Zr2Mo4Ga3N3 in #82 by ML-HSE06 => estimated VBM–CBM gap 0.00 eV
CuInHfTe2S in #63 by ML-HSE06 => estimated VBM–CBM gap 0.32 eV
KSrAs in #129 by ML-HSE06 => estimated VBM–CBM gap 1.68 eV
Nb6In2B3PN4 in #1 by ML-HSE06 => estimated VBM–CBM gap 0.00 eV
CsCu3S4 in #121 by ML-HSE06 => estimated VBM–CBM gap 0.00 eV
CoGa6Cl16 in P-1 by ML-HSE06 => estimated VBM–CBM gap 3.57 eV
K2Ag4Te2Se in #12 by ML-HSE06 => estimated VBM–CBM gap 0.68 eV
Pu(SO4)(SeO3) in P21/c by ML-HSE06 => estimated VBM–CBM gap 3.09 eV
GdSc15In32S72 in #143 by ML-HSE06 => estimated VBM–CBM gap 2.51 eV
CsK2YAg3Pb3Br15 in R3 by ML-HSE06 => estimated VBM–CBM gap 3.45 eV
C11H15N3O2 in #15 by ML-HSE06 => estimated VBM–CBM gap 4.20 eV
MgCdTe2 in #114 by ML-HSE06 => estimated VBM–CBM gap 2.37 eV
Fr3RbAl4P4S18 in #31 by ML-G0W0 with spin-orbit coupling => estimated VBM–CBM gap 4.77 eV
Ca4Mg3Ga in #123 by ML-HSE06 => estimated VBM–CBM gap 0.00 eV
Cs6MgS4 in #186 by ML-HSE06 => estimated VBM–CBM gap 2.92 eV
La2Nb3CdPO10 in #148 by ML-GW (G0W0 from r2SCAN) => estimated VBM–CBM gap 2.67 eV
LaIn2BiO6 in Pmc21 by ML-GW (G0W0 from r2SCAN) => estimated VBM–CBM gap 4.24 eV
Al3CoSi2 in Cmce by ML-HSE06 => estimated VBM–CBM gap 0.00 eV
HfSiMoIF in #99 by ML-HSE06 => estimated VBM–CBM gap 0.00 eV
RbLi2Ga3BiAs15 in #59 by ML-HSE06 => estimated VBM–CBM gap 1.03 eV
ZnBe4Se5 in P21 by ML-G0W0 with spin-orbit coupling => estimated VBM–CBM gap 4.45 eV
Ag2PdPtS4 in #55 by ML-HSE06 => estimated VBM–CBM gap 0.97 eV
BaSr3Zr2Hf2O12 in R3m by ML-DD-r2SCANH with spin-orbit coupling => estimated VBM–CBM gap 6.14 eV
C6H14ClNO5 in #4 by ML-HSE06 => estimated VBM–CBM gap 6.84 eV